Rough figures, taken from calculations and perturbed at random.

Turning to a Sc-for-Al substitution paired with a Ge-for-Al substitution in 2H-aluminum nitride, the approximate r2SCAN meta-GGA metastable acceptor level (0/1−) above Ev amounts to 3.94 eV.
As for migration of the La_In–V_In pair in indium oxide (In₂O₃) (Ia3̄, cubic, bixbyite, charge state -3), the energy barrier for three-dimensional migration with approximate r2SCAN meta-GGA comes out at 2.1 eV.
We consider migration of the Si_Pt–V_Pt pair in platinum (Pt) (Fm3̄m, cubic, fcc) (remark: The final single points moved r2SCAN's barrier by -0.10 eV, so it depends on the k-points, or on which electronic state a run finds), for which the approximate r2SCAN meta-GGA formation energy ΔEf per vacancy is about 0.20 eV.
For a Ti-for-Al substitution paired with a C-for-Al substitution in α-alumina (R3̄c, rhombohedral) (remark: C_Al–Ti_Al(-3) has rearranged away from the named sites), we find the approximate HSE06 hybrid DFT metastable triple acceptor level (2−/3−) below Ec to be 2.47 eV.
[approximate r2SCAN+rVV10 with HSE06 band edges] The barrier height ΦBn for WS₂(0001) (P6₃/mmc) with a SrGa₄(101) (I4/mmm) overlayer (remark: this method failed a lab check: a barrier's change between two metals on one substrate) is 0.58 eV.
Based on approximate PBE0, the binding energy for V_Hf× + Hᵢ• ⇌ (V_Hf–Hᵢ)• (> 0 is attractive) for a vacancy of Hf next to interstitial H in HfZrO4 (Pc, an ordered alloy) (remark: the host may rearrange around v_Hf–H_i(+1); v_Hf(0) can rearrange into a lower defect; the host may rearrange around v_Hf(0); v_Hf can rearrange into a lower defect) is estimated at 0.89 eV.
For a system consisting of I4/m Ti5Te4(100) on F-43m GaSb(110) (remark: this method failed a lab check: a barrier's change between two metals on one substrate), the approximate r2SCAN+rVV10 with HSE06 band edges barrier height ΦBp is 0.10 eV.
When monolayer SbI₃ stacked on monolayer Bi₂Te₂S is treated with approximate r2SCAN+rVV10 with HSE06 band edges, the conduction band offset ΔEc (positive if lower in the bottom layer) is about 1.19 eV.
In approximate PBE0, the binding energy for Ca_Al× + Ti_Al• ⇌ (Ca_Al–Ti_Al)• (> 0 is attractive) associated with a Ti-for-Al substitution paired with a Ca-for-Al substitution in alpha-alumina (R3̄c, rhombohedral) is about 0.3 eV.
Question: For interstitial Pd diffusion in gallium nitride (GaN) (P6₃mc, hexagonal, wurtzite, charge state +2, unpaired electrons: 2) (remark: If the spin changes on the way, to 0 unpaired electrons, the barrier in r2SCAN could be as low as 0.41 eV; If the spin changes on the way, to 0 unpaired electrons, the barrier in HSE06 could be as low as 0.44 eV), what is the 3D migration energy Em (upper bound) in approximate r2SCAN meta-GGA? Answer: 1.0 eV.
